We used a machine-learned model to estimate what the named method would give for every value below; these are not calculations or measurements. Some random noise has been added.

The ML-estimated HSE06 defect-pair binding energy for TiO2 (P42/mnm) containing the Mo-on-Ti substitution and one H atom in place of a host O atom as nearest neighbours (remark: all defects neutral) is 0.10 eV.
Going by ML-estimated HSE06, the pairing energy (isolated neutral defects minus neutral pair, positive if bound) for Na on the Si sublattice and a single Zn interstitial side by side in SiGe should be about 3.9 eV.
If you need the dopant segregation energy (best interface site relative to the semiconductor interior, negative if the interface is preferred) for one In atom in place of a host Si atom at the Si(110) face beneath a layer of VPt2 (remark: an idealized interface), ML-estimated r2SCAN gives -1.9 eV.
The ML-estimated r2SCAN+rVV10 number for the relaxed separation work (lower of the values for leaving the impurity on the film or on the substrate) of AgMg(110) on W2B(101) (CuAl2 structure) with 0.31 ML of S trapped beneath the film (remark: this method has passed no lab check, and failed one on pairs that react) is about 1.79 J/m².
ML-estimated r2SCAN predicts the work of adhesion (energy per area to part the interface into relaxed surfaces, leaving the impurity where the energy is lower) for an interface holding Zr at a coverage of 0.92 ML between In(101) and MoSi-ended A15-type Mo3Si(001) (remark: not checked against measurements) to be 2.20 J/m2.
The value we adopt for the ML-estimated HSE06 binding energy (cost of moving the two defects far apart, all species neutral) of Nb at a site normally held by Si immediately neighbouring an interstitial Zr atom in Si (Fd-3m) is 1.8 eV.
In ML-estimated r2SCAN, the dopant segregation energy (positive if the dopant prefers the semiconductor interior to every interface site) associated with Sb on the Ge sublattice at the buried interface of Ni2Si (Co2Si type)-covered Ge(111) (remark: an idealized interface) is -0.86 eV.
We consider the dopant-decorated vacancy SnSV in germanium (remark: all defects neutral), for which the ML-estimated HSE06 total binding energy is 3.0 eV.
Using ML-estimated r2SCAN, we find that the interfacial segregation energy for the Te_Ge substitutional defect sitting between the VSi2 (CrSi2 type) film and the Ge(001) surface (remark: an idealized interface) is about -2.0 eV.
